Machine-learning estimates, not calculations

Formula	Symmetry	Case	Functional	Pairing energy for neutral pair from neutral constituents (positive = bound) [eV]
monoclinic HfO2	P2_1/c	interstitial Na atom paired with an interstitial C atom (Na_i–C_i)	ML-predicted HSE06	2.54